1. I41md NbAs(101) on C2/c Bi2Se3O10(110): ML-r2SCAN+rVV10 (remark: this method failed a lab check) ideal work of separation 1.8 J/m2